Values estimated by a neural network (not calculations):

With ML-r2SCAN, we obtain for Ba₃Ge₄In₂MgSi₈ in #216 a plasma energy of 1.96 eV.
Calculations on BiF₅Mg in #15 with ML-r2SCAN yield a CBM effective mass of 1.29 m0.
With ML-r²SCAN+rVV10 with HSE06 band edges, we obtain for a film of Pt(111) on Ta₃N₅(110) an n-type Schottky barrier height of 0.85 eV.
Calculations on CaHfMg₅O₁₁W in #146 with ML-r2SCAN yield a K_0 of 143 GPa.
Calculations on Ba₂K₂O₁₂SiTa₂Zr in #166 with ML-HSE06 yield a predicted E_gap of 3.91 eV.
With ML-r2SCAN, we obtain for a (311)-oriented surface of AsPb₂₇S₂₆ in #216 a specific surface energy of 0.28 J m-2.
With ML-r²SCAN+rVV10, we obtain for a neutral S vacancy (V_S) in HgIn₄SSb₄ in #193 (S-rich) a formation energy E_f of 2.12 eV.
With ML-r²SCAN+U, we obtain for O₁₀P₂Ru₅ in #2 a CBM effective mass of 4.6 m0.
With an ML model of the study of a defect (r²SCAN, against HSE06's band edges), we obtain for interstitial H in GaAl7O12 in R-3 (remark: further charges may be stable) a ΔH_f of the defect at E_F = E_VBM + E_g/2 in its most favorable growth limit of 2.02 eV.
With ML-r2SCAN, we obtain for Ag₂Se₄SiSr in #33 a static dielectric constant of 12.7.
With ML-r²SCAN+rVV10 with HSE06 band edges, we obtain for single-layer PdS₂ in contact with Zn(0001) (remark: this method failed a lab check) an n-type Schottky barrier height of 0.49 eV.
With ML-HSE06+SOC, we obtain for the Al₀.₆₈₇₅Ga₀.₃₁₂₅As–Hg₀.₅Zn₀.₅S₀.₆₈₇₅Se₀.₃₁₂₅ heterointerface, coherently strained to (001)-oriented InP (remark: this method failed a lab check) an electron barrier from Al₀.₆₈₇₅Ga₀.₃₁₂₅As into Hg₀.₅Zn₀.₅S₀.₆₈₇₅Se₀.₃₁₂₅ of -1.01 eV.
With ML-r²SCAN+rVV10, we obtain for a cubic BP(110)/cubic LaRh₂(100) junction (remark: this method failed a lab check) a work of separation per unit area of 2.79 J m-2.
With ML-HSE06+SOC, we obtain for the In₀.₀₆₂₅Ga₀.₉₃₇₅Sb–Al₀.₉₃₇₅Ga₀.₀₆₂₅As₀.₂₅Sb₀.₇₅ heterointerface, coherently strained to (110)-oriented GaSb (remark: this method failed a lab check) a hole barrier from In₀.₀₆₂₅Ga₀.₉₃₇₅Sb into Al₀.₉₃₇₅Ga₀.₀₆₂₅As₀.₂₅Sb₀.₇₅ of 0.54 eV.
With ML-r²SCAN+U, we obtain for Y2Ni2O5 in Pna21 a CBM effective mass of 7.6 m0.
With ML-r2SCAN, we obtain for a dilute Rh impurity in elemental chromium in #229 a ΔH_sol (elemental solute reference) of 0.19 eV.